Estimates for ideal, clean interfaces

Compound & Theory & Remark & Work of separation [J/m²] \\
\hline
Pt(100)/SrNbO$_{3}$(010) interface & ML-predicted r2SCAN+rVV10 & - & 3.23 \\
P-1 HfZrO4(001) [baddeleyite (001)] on P4/nmm SnO(001) & ML-predicted r2SCAN+rVV10 & - & 0.78 \\
Pm-3m Ti3InN(100) on P63/mmc Li3P(0001) & ML-predicted r2SCAN+rVV10 & this method failed a lab check: work of separation & 1.29 \\
Nb$_{3}$Te(111)/Nb(110) interface & ML-predicted r2SCAN+rVV10 & - & 3.77 \\